Surrogate-model predictions (not first-principles results)

rubidium auride oxide (100)/tellurium(101̄0) junction by ML-r²SCAN+rVV10 with HSE06 band edges -> valence band step from the substrate to the film -0.52 eV
AlSiTe₃ (P3̄1m) by ML-r²SCAN+rVV10 -> κL (avg., isotopically pure, 300 K, r2SCAN-BTE) 4.6 W/mK